Crystal & Symmetry & Functional & Δn (long-wavelength limit) \\
\hline
Li$_2$ZnHf$_2$F$_{14}$ & Pmm2, No. 25 & ML-r²SCAN shifted to the HSE06 gap & 0.31 \\
Te$_{13}$H$_{11}$FO$_3$ & P2$_1$, No. 4 & ML-r²SCAN+rVV10 shifted to the HSE06 gap & 0.48 \\
Rb$_2$Bi$_2$Al$_2$O$_7$ & P$\bar{3}$m1, No. 164 & ML-r²SCAN shifted to the HSE06 gap & 0.048 \\
LaZnPSe & R$\bar{3}$m, No. 166 & ML-r²SCAN+rVV10 shifted to the HSE06 gap & 0.106 \\
Ca$_3$Ga$_3$Ge$_2$SbO$_{14}$ & P$\bar{1}$, No. 2 & ML-r²SCAN shifted to the HSE06 gap & 0.031 \\
Na$_2$ZnH$_4$ & Pnma, No. 62 & ML-r²SCAN shifted to the HSE06 gap & 0.0133 \\
C18H24CuV6O10 & P21 & ML-r²SCAN+rVV10 shifted to the HSE06 gap & 0.141 \\
K3PrSb2 & P-3m1 & ML-r²SCAN shifted to the HSE06 gap & 0.137 \\
NaPuO$_5$ & C2/c, No. 15 & ML-r²SCAN shifted to the HSE06 gap & 0.28 \\
O2Cl3CuN4Ga & P21/c & ML-r²SCAN+rVV10 shifted to the HSE06 gap & 0.171 \\
LiCrS$_2$ & P2$_1$/c, No. 14 & ML-r²SCAN+rVV10 shifted to the HSE06 gap & 0.214 \\
Na$_2$LaNpSe$_4$ & P$\bar{3}$m1, No. 164 & ML-r²SCAN+rVV10 shifted to the HSE06 gap & 0.269 \\
BaCa$_2$SnTe$_4$ & P2/m, No. 10 & ML-r²SCAN+rVV10 shifted to the HSE06 gap & 0.063 \\
RbTlSrF$_6$ & P312, No. 149 & ML-r²SCAN shifted to the HSE06 gap & 0.0217 \\
Li$_2$AgPbF$_8$ & Cmmm, No. 65 & ML-r²SCAN shifted to the HSE06 gap & 0.211 \\
Sr$_{11}$Ru$_4$O$_{24}$ & I4$_1$/a, No. 88 & ML-r²SCAN shifted to the HSE06 gap & 0.116 \\
Sr$_6$Ta$_2$O$_{11}$ & P1, No. 1 & ML-r²SCAN shifted to the HSE06 gap & 0.0163 \\
GaVAsO$_6$ & P4$_2$nm, No. 102 & ML-r²SCAN+U shifted to the HSE06 gap & 0.130 \\
ClF2HPb & P21/m, monoclinic & ML-r²SCAN shifted to the HSE06 gap with spin–orbit coupling & 0.141 \\
C11H12AgBrN2 & P-1 & ML-r²SCAN+rVV10 shifted to the HSE06 gap & 0.256 \\
KPbCrCl$_6$ & P$\bar{3}$1c, No. 163 & ML-r²SCAN+U+rVV10 shifted to the HSE06 gap & 0.060 \\
BaNaI$_3$ & C2/m, No. 12 & ML-r²SCAN+rVV10 shifted to the HSE06 gap & 0.0264 \\
Cs$_2$Sc$_2$ZrSe$_6$ & C2/m, No. 12 & ML-r²SCAN+rVV10 shifted to the HSE06 gap & 0.226 \\
CuHg$_3$Te$_2$Cl$_{12}$ & R$\bar{3}$, No. 148 & ML-r²SCAN shifted to the HSE06 gap with spin–orbit coupling & 0.160 \\
C8H16CuN8Ru & P-1 & ML-r²SCAN+rVV10 shifted to the HSE06 gap & 0.096 \\
Au$_3$Co(CN)$_6$ & Cc, No. 9 & ML-r²SCAN shifted to the HSE06 gap & 0.093 \\
CsNiO & Immm & ML-r²SCAN+rVV10 shifted to the HSE06 gap & 0.57 \\
BaSrAsH & P3m1, No. 156 & ML-r²SCAN shifted to the HSE06 gap & 0.064 \\
C$_{18}$H$_{24}$CuN$_6$O$_{10}$ & P$\bar{1}$, No. 2 & ML-r²SCAN+rVV10 shifted to the HSE06 gap & 0.29 \\
K$_3$Ca$_2$TaO$_6$ & C2/m, No. 12 & ML-r²SCAN shifted to the HSE06 gap & 0.038 \\
LiGe$_3$SbTe$_5$ & R3m, No. 160 & ML-r²SCAN+rVV10 shifted to the HSE06 gap & 0.46 \\
C$_{15}$H$_{12}$N$_4$S & P$\bar{1}$, No. 2 & ML-r²SCAN+rVV10 shifted to the HSE06 gap & 0.52 \\